Learned estimates of DFT results for possibly hypothetical materials

When cubic lanthanum gallium phosphide La2GaP3 [Pa-3] is calculated with ML-r2SCANh, the total (electronic + ionic) dielectric constant is 25.1.
When triclinic cobalt indium vanadium oxide CoIn7V8O28 [P1] is calculated with ML-r2SCAN+U and HSE06, the total (electronic + ionic) dielectric constant is 15.1.
When orthorhombic lithium magnesium telluride Li2Mg2Te3 [Cmcm] is calculated with ML-r2SCAN+U and HSE06, the total (electronic + ionic) dielectric constant is 8.6.
We ran ML-r2SCAN meta-GGA on orthorhombic Sr2PbSe3F2 [Pnma] and found that its total (electronic + ionic) dielectric constant is 16.7.
When triclinic Bi8Ge3Ti5O28 [P1] is calculated with ML-r2SCANh, the total (electronic + ionic) dielectric constant is 50.1.
We ran ML-r2SCANh on Ca6TiO8 [Fm-3m] and found that its total (electronic + ionic) dielectric constant is 14.2.
We ran ML-r2SCAN meta-GGA on CuCrP2Te6 [C2] and found that its total (electronic + ionic) dielectric constant is 23.1.
We ran ML-r2SCAN meta-GGA on tetragonal PbGe4Si3 [I-42m] and found that its total (electronic + ionic) dielectric constant is 18.3.